Surrogate-model predictions

Q: What does ML-r2SCAN+rVV10 give for P-3m1 Sc2C(0001) on Pnma PtSi(011)?
A: The work of separation is 3.6 J/m².

Task: estimate the ML-r2SCAN+rVV10 result for the GeO2(101) (rutile structure)/AgMg(110) interface (remark: this method failed a lab check: a work of adhesion's change between two substrates).
Answer: work of separation 2.67 J/m²

Q: What does ML-r2SCAN+rVV10 give for the trigonal ZrTe2(0001)/orthorhombic BeSiN2(010) interface (remark: this method failed a lab check: work of separation)?
A: The work of separation is 0.35 J/m².

Q: What does ML-r2SCAN+rVV10 give for the cubic TiW(110) [bcc (110)]/body-centered tetragonal In(001) interface?
A: The work of separation is 2.69 J/m².

Q: What does ML-r2SCAN+rVV10 give for Pm-3m BaMoO3(100) on Pmc21 InGaN2(100) [wurtzite (11-20)] (remark: this method failed a lab check: work of separation)?
A: The work of separation is 2.56 J/m².

Q: What does ML-r2SCAN+rVV10 give for the rhombohedral PdCoO2(0001)/cubic Li2Se(111) interface (remark: this method failed a lab check: work of separation)?
A: The work of separation is 1.66 J/m².

Task: estimate the ML-r2SCAN+rVV10 result for Fm-3m TiC(100) on P4/mmm FePt(001).
Answer: work of separation 3.66 J/m²

Task: estimate the ML-r2SCAN+rVV10 result for the cubic SrTl(110)/tetragonal BaTe2(112) interface (remark: this method failed a lab check: work of separation).
Answer: work of separation 1.37 J/m²

Task: estimate the ML-r2SCAN+rVV10 result for the tetragonal NbPd3(101)/hexagonal MoS2(0001) interface (remark: this method failed a lab check: work of separation).
Answer: work of separation 1.78 J/m²

Q: What does ML-r2SCAN+rVV10 give for Fm-3m MnO(100) on Pa-3 ZnSe2(100)?
A: The work of separation is 0.67 J/m².

Q: What does ML-r2SCAN+rVV10 give for the cubic RuAl(111)/bcc V(111) interface?
A: The work of separation is 8.05 J/m².

Task: estimate the ML-r2SCAN+rVV10 result for Im-3m Fe(110) on P4/mbm Mo3B2(100).
Answer: work of separation 4.89 J/m²

Q: What does ML-r2SCAN+rVV10 give for P63/mmc InGaO3(0001) on R3m InSe(0001)?
A: The work of separation is 0.27 J/m².

Q: What does ML-r2SCAN+rVV10 give for the D03 LaMg3(110)/orthorhombic K2Se3(010) interface (remark: this method failed a lab check: work of separation)?
A: The work of separation is 2.4 J/m².

Task: estimate the ML-r2SCAN+rVV10 result for the cubic ThN(111)/orthorhombic CrB(111) interface.
Answer: work of separation 3.94 J/m²

Task: estimate the ML-r2SCAN+rVV10 result for Pm-3m TlCl(100) on I-4 Cu2ZnGeTe4(001).
Answer: work of separation 0.29 J/m²